Calculated results with some random noise added

Within approximate HSE06, a complex of nitrogen incorporated on the arsenic sublattice and sulfur incorporated on the arsenic sublattice in GaAs is found to have a binding energy (positive if they attract) (N_As(0) + S_As(+1) → N_As–S_As(+1)) of 0.39 eV.

A complex of indium incorporated on the hafnium sublattice and scandium incorporated on the hafnium sublattice in monoclinic HfO$_2$ was studied in approximate HSE06, where its binding energy (positive if they attract) (In_Hf(-1) + Sc_Hf(-1) → In_Hf–Sc_Hf(-2)) equals 0 eV.

A complex of titanium incorporated on the zirconium sublattice and yttrium incorporated on the zirconium sublattice in m-ZrO$_2$ was studied in approximate HSE06, where its binding energy (positive if they attract) (Ti_Zr(0) + Y_Zr(-1) → Ti_Zr–Y_Zr(-1)) equals -0.04 eV.

Within approximate HSE06, C on Si's site next to F on C's site in 4H-SiC (P63mc) is found to have a binding energy (positive if they attract) (Fermi level at the valence band's top) of 1.73 eV.

A complex of lithium incorporated on the zinc sublattice and a zinc monovacancy in ZnO was studied in approximate HSE06 (remark: Li_Zn probably holds its hole too weakly here), where its binding energy (positive if they attract) (Li_Zn(-1) + v_Zn(0) → Li_Zn–v_Zn(-1)) equals 0.1 eV.

A vacancy of N next to a vacancy of Si in beta-Si3N4 (P63/m) was studied in approximate HSE06 (remark: v_Si can rearrange into a lower defect), where its binding energy (positive if they attract) (between neutral defects) equals 5.86 eV.

Ga on Hf's site next to Si on Hf's site in HfZrO4 (Pc) (an ordered alloy) was studied in approximate HSE06 (remark: the host may rearrange around Ga_Hf–Si_Hf(+2); the host may rearrange around Ga_Hf(+1)), where its binding energy (positive if they attract) (Ga_Hf(+1) + Si_Hf(+1) → Ga_Hf–Si_Hf(+2)) equals 0.34 eV.

Within approximate HSE06, Ga on Mg's site next to N on O's site in MgO (Fm-3m) is found to have a binding energy (positive if they attract) (Ga_Mg(+1) + N_O(+1) → Ga_Mg–N_O(+2)) of -0.26 eV.

Within approximate HSE06, a complex of interstitial hydrogen and an oxygen self-interstitial in cubic Y$_2$O$_3$ is found to have a binding energy (positive if they attract) (H_i(+1) + O_i(-2) → H_i–O_i(-1)) of 1.06 eV.

A silicon divacancy in zincblende Si$_{0.5}$Ge$_{0.5}$ (long-range-ordered alloy) was studied in approximate HSE06 (remark: v_Si–v_Si(-2) can rearrange into a lower defect; v_Si–v_Si can rearrange into a lower defect), where its binding energy (positive if they attract) (v_Si(-1) + v_Si(-1) → v_Si–v_Si(-2)) equals 0.16 eV.

Within approximate HSE06, a complex of zirconium incorporated on the silicon sublattice and an oxygen monovacancy in alpha-quartz SiO$_2$ (P3$_2$21) is found to have a binding energy (positive if they attract) (Zr_Si(-1) + v_O(0) → Zr_Si–v_O(-1)) of 0.97 eV.

Within approximate HSE06, a complex of fluorine incorporated on the oxygen sublattice and interstitial hydrogen in wurtzite BeO is found to have a binding energy (positive if they attract) (Fermi level at the valence band's top) of -0.65 eV.

A complex of iron incorporated on the gallium sublattice and a gallium monovacancy in GaN was studied in approximate HSE06, where its binding energy (positive if they attract) (between neutral defects) equals 0.98 eV.

A complex of calcium incorporated on the gallium sublattice and a gallium monovacancy in β-Ga$_2$O$_3$ was studied in approximate HSE06 (remark: Ca_Ga–v_Ga(0) can rearrange into a lower defect; Ca_Ga–v_Ga can rearrange into a lower defect; v_Ga can rearrange into a lower defect), where its binding energy (positive if they attract) (between neutral defects) equals 1.74 eV.

A complex of indium incorporated on the tin sublattice and niobium incorporated on the tin sublattice in cassiterite (SnO$_2$) was studied in approximate HSE06, where its binding energy (positive if they attract) (In_Sn(0) + Nb_Sn(+1) → In_Sn–Nb_Sn(+1)) equals 0.05 eV.

Within approximate HSE06, a complex of aluminum incorporated on the titanium sublattice and fluorine incorporated on the oxygen sublattice in anatase TiO$_2$ (remark: the host may rearrange around Al_Ti(+1)) is found to have a binding energy (positive if they attract) (Fermi level at the host's own trapped hole's level) of 0.43 eV.

Within approximate HSE06, a complex of carbon incorporated on the nitrogen sublattice and a nitrogen monovacancy in orthorhombic Si$_2$N$_2$O (Cmc2$_1$) (remark: C_N–v_N can rearrange into a lower defect; v_N can rearrange into a lower defect) is found to have a binding energy (positive if they attract) (C_N(+1) + v_N(+1) → C_N–v_N(+2)) of 0.96 eV.

N on O's site next to interstitial Cu in alpha-Al2O3 (R-3c) was studied in approximate HSE06 (remark: the host may rearrange around N_O–Cu_i(-2); the host may rearrange around Cu_i(-1)), where its binding energy (positive if they attract) (N_O(-1) + Cu_i(-1) → N_O–Cu_i(-2)) equals 0.64 eV.

Within approximate HSE06, Mg on In's site next to a vacancy of O in bixbyite In2O3 (Ia-3) is found to have a binding energy (positive if they attract) (Mg_In(0) + v_O(+2) → Mg_In–v_O(+2)) of 0.5 eV.

A complex of magnesium incorporated on the zinc sublattice and an indium monovacancy in monoclinic InGaZnO$_4$ (P2/m) (long-range-ordered alloy) was studied in approximate HSE06 (remark: Mg_Zn–v_In(-3) can rearrange into a lower defect; Mg_Zn–v_In can rearrange into a lower defect), where its binding energy (positive if they attract) (Mg_Zn(0) + v_In(-3) → Mg_Zn–v_In(-3)) equals 0.13 eV.

A complex of substitutional germanium and interstitial chlorine in Si was studied in approximate HSE06, where its binding energy (positive if they attract) (Ge_Si(0) + Cl_i(+1) → Ge_Si–Cl_i(+1)) equals 0 eV.

A complex of nitrogen on the boron site and nitrogen on the boron site in h-BN was studied in approximate HSE06, where its binding energy (positive if they attract) (between neutral defects) equals -0.04 eV.

Within approximate HSE06, a complex of scandium incorporated on the titanium sublattice and scandium incorporated on the titanium sublattice in tetragonal SrTiO$_3$ (remark: sensitive to the host's soft mode; the perfect host can distort, which the reference lacks) is found to have a binding energy (positive if they attract) (Fermi level at the host's own trapped hole's level) of 0.46 eV.

Within approximate HSE06, a complex of fluorine incorporated on the oxygen sublattice and an oxygen self-interstitial in hexagonal La$_2$O$_3$ (P$\bar{3}$m1) (remark: the host may rearrange around F_O–O_i(+2)) is found to have a binding energy (positive if they attract) (F_O(+1) + O_i(+1) → F_O–O_i(+2)) of -0.19 eV.